Estimated by a model fitted to DFT

Task: estimate the ML-predicted r²SCAN+rVV10 result for diyttrium carbide (10-14) (R-3m) on top of cadmium selenide (11-20) (P6<sub>3</sub>mc) (remark: this method failed a lab check: work of separation).
Answer: work of separation (WoS) 1.67 J/m^2

Q: What does ML-predicted r²SCAN+rVV10 give for Pm-3m NdZn(111) on I4/mmm In(001)?
A: The work of separation (WoS) is 2.02 J/m^2.

Task: estimate the ML-predicted r²SCAN+rVV10 result for zirconium tritelluride (001) (P2<sub>1</sub>/m) on top of gadolinium scandate (001) (Pnma) (remark: this method failed a lab check: work of separation).
Answer: work of separation (WoS) 0.6 J/m^2

Q: What does ML-predicted r²SCAN+rVV10 give for P4/mmm NbRu(111) on Fm-3m TiC(100)?
A: The work of separation (WoS) is 3.5 J/m^2.